Estimates for ideal, clean interfaces

Formula & Method & Remark & Work of separation [J/m²] \\
\hline
Bi(0001)/YB$_{12}$(111) & surrogate r2SCAN+rVV10 & - & 0.95 \\
TiRu(110)/Si(110) & surrogate r2SCAN+rVV10 & this method failed a lab check: work of separation & 4.07 \\
YIr$_2$(110)/cubic CdSe(110) & surrogate r2SCAN+rVV10 & this method failed a lab check: work of separation & 2 \\
Al(100)/CdCl$_2$(0001) & surrogate r2SCAN+rVV10 & this method failed a lab check: work of separation & 0.24 \\